Surrogate-model predictions

We ran surrogate r2SCAN+rVV10 on CuMnAs(001) on Nb(100) and found that its work of separation is 3.63 J/m².